Estimates for ideal, clean interfaces

At the estimated r²SCAN+rVV10 level, Pnma PtGe(001) on top of Cmcm Hf<sub>3</sub>AlN(001) shows a work of separation of 3.17 J/m².
According to estimated r²SCAN+rVV10, P63/mmc WSe2(0001) on P-3m1 CaMg2As2(0001) has a work of separation of 0.39 J/m².
At the estimated r²SCAN+rVV10 level, a film of Ga(010) on CoSi(110) (remark: this method has passed no lab check, and failed one on pairs that react) shows a work of separation of 2.17 J/m².
According to estimated r²SCAN+rVV10, F-43m BeS(100) on Fm-3m BaSe(100) has a work of separation of 1.41 J/m².
According to estimated r²SCAN+rVV10, P6<sub>3</sub>/mmc Ta<sub>2</sub>GaC(0001) on top of Pm-3m HoTl(110) has a work of separation of 3.25 J/m².
At the estimated r²SCAN+rVV10 level, Fm-3m TiN(100) on top of Fm-3m AcH<sub>2</sub>(110) shows a work of separation of 1.21 J/m².
According to estimated r²SCAN+rVV10, Pm-3m CoGa(111) on Pm-3m Ti3InN(111) has a work of separation of 4.41 J/m².
At the estimated r²SCAN+rVV10 level, Im-3m W(110) on R-3c Fe2O3(01-12) (remark: this method failed a lab check: work of separation) shows a work of separation of 2.59 J/m².
According to estimated r²SCAN+rVV10, I-42d AgGaSe<sub>2</sub>(103) on top of Pnnm RuAs<sub>2</sub>(010) has a work of separation of 0.95 J/m².
According to estimated r²SCAN+rVV10, P4/mmm FePd(101) on top of Pbcn W<sub>2</sub>C(101) has a work of separation of 3.83 J/m².
According to estimated r²SCAN+rVV10, Fm-3m HgPo(100) on F-43m BP(110) (remark: this method failed a lab check: work of separation) has a work of separation of 1.16 J/m².
At the estimated r²SCAN+rVV10 level, Pm-3m YPd3(110) on Fm-3m Cu(110) shows a work of separation of 3.21 J/m².
At the estimated r²SCAN+rVV10 level, P2<sub>1</sub>/m PbTi<sub>3</sub>O<sub>7</sub>(100) on top of F-43m ZnS(110) shows a work of separation of 0.82 J/m².
At the estimated r²SCAN+rVV10 level, Pnma NiSi(111) on top of P4<sub>2</sub>/mnm RuO<sub>2</sub>(110) shows a work of separation of 2.62 J/m².
At the estimated r²SCAN+rVV10 level, Fd-3m PrMg<sub>2</sub>(110) on top of Fm-3m PbS(100) (remark: this method failed a lab check: work of separation) shows a work of separation of 1.78 J/m².
At the estimated r²SCAN+rVV10 level, P-3m1 MgAl<sub>2</sub>C<sub>2</sub>(0001) on top of Fd-3m ZnGa<sub>2</sub>O<sub>4</sub>(111) shows a work of separation of 2.25 J/m².
According to estimated r²SCAN+rVV10, I4/mcm W2B(211) on Fm-3m Au(100) has a work of separation of 3.31 J/m².
At the estimated r²SCAN+rVV10 level, Pm-3m TiTc(111) on top of Pm-3m ThTe(110) shows a work of separation of 3.2 J/m².
At the estimated r²SCAN+rVV10 level, I4/mcm Fe<sub>2</sub>B(001) on top of Pm-3m NiAl(110) shows a work of separation of 3.91 J/m².
At the estimated r²SCAN+rVV10 level, Pmmn RuB<sub>2</sub>(110) on top of P4/mmm TiAlN<sub>2</sub>(001) [rock salt (100)] shows a work of separation of 2.58 J/m².
At the estimated r²SCAN+rVV10 level, a film of Hf(0001) on corundum-type Al<sub>2</sub>O<sub>3</sub>(11−20) (remark: this method failed a lab check: a work of adhesion's change between two substrates) shows a work of separation of 2.3 J/m².
At the estimated r²SCAN+rVV10 level, Pnma Cd<sub>2</sub>GeAs<sub>4</sub>(001) on top of I-42d CaGeN<sub>2</sub>(110) shows a work of separation of 0.92 J/m².
According to estimated r²SCAN+rVV10, Im-3m W(110) on top of P6<sub>3</sub>/mmc Cd(10-11) has a work of separation of 2.79 J/m².
At the estimated r²SCAN+rVV10 level, Im-3m Ta(110) on Cmcm ZrGe2(010) shows a work of separation of 4.76 J/m².